These calculated values have been blurred a little, so none is exact.

If approximate r2SCAN+rVV10 with HSE06 band edges is used for KInTe2(100)/Cu2CdSnTe4(101), the resulting valence band step from Cu2CdSnTe4 to KInTe2 is about -1.26 eV.
The charge-state transition level (2+/0) referenced to the VBM for a Ga substitutional on Zn adjacent to a H interstitial (Ga_Zn–H_i) in zincite (ZnO) (remark: at or just beyond a band edge in HSE06), according to approximate PBE0, is about 2.70 eV.
The approximate PBE0 number for the charge-state transition level (1-/3-) referenced to the VBM of a Si substitutional on Zr adjacent to an Y substitutional on Zr (Si_Zr–Y_Zr) in monoclinic ZrO2 (P21/c, No. 14) (remark: some electrons of Si_Zr–Y_Zr(-3) may be the host's own) is about 5.17 eV.
We report the approximate DFT-r2SCAN three-dimensional diffusion barrier (upper limit) for S_i migration in tin oxide (SnO2) (P42/mnm, No. 136, rutile, 2+ charge state) as about 1.4 eV.
Next is a PbO/LaOBr van der Waals heterostructure, where approximate r2SCAN+rVV10 with HSE06 band edges puts the conduction band step from LaOBr to PbO at 0.99 eV.
Next is P21/m HfS3(001) on Pca21 ZrO2(110), where approximate r2SCAN+rVV10 with HSE06 band edges puts the valence band step from ZrO2 to HfS3 at -0.1 eV.
The pairing energy (positive if bound) for neutral defects obtained with approximate DFT-HSE06 for a Cl substitutional on Te adjacent to a P substitutional on Te (Cl_Te–P_Te) in cubic ZnTe is 2.86 eV.
For B_i migration in aluminum arsenide (AlAs) (F-43m, No. 216, zinc-blende, 1- charge state), the approximate DFT-HSE06 migration barrier in all three dimensions is about 0.09 eV.
For the Em in the (0 0 1) plane of diffusion of the Al_Zn-V_Zn complex in zinc oxide (ZnO) (P63mc, No. 186, wurtzite, 1- charge state), approximate DFT-r2SCAN yields 1.97 eV.
According to approximate DFT-r2SCAN, the activation energy of diffusion for Pt migration by the vacancy mechanism in Nb (Im-3m, bcc, on Nb's site, paired with a vacancy of Nb) equals about 4.6 eV.
Entry for a Be substitutional on Ga adjacent to a Ca substitutional on Ga (Be_Ga–Ca_Ga) in beta-Ga2O3 (C2/m, No. 12): approximate DFT-r2SCAN lowest obtained energy ΔE_min at 4.47 Å defect spacing and charge -2, measured from the closest-pair configuration = -0.09 eV.
Our approximate DFT-r2SCAN estimate of the segregation energy relative to bulk silicon for Cu as an interstitial at the interface of Si0.5Ge0.5 on Si(110) (0.6×10¹⁴ per cm²) (remark: the alloy is an ordered stand-in) is about 0.06 eV.
For the pairing energy (positive if bound) for (Ga_Hf-Si_Hf)¹⁻ from Ga_Hf¹⁻ + Si_Hf⁰ for a Ga substitutional on Hf adjacent to a Si substitutional on Hf (Ga_Hf–Si_Hf) in hafnium zirconium oxide (HfZrO4) (Pc, No. 7, ordered mixed crystal), the approximate DFT-r2SCAN value is 0.59 eV.
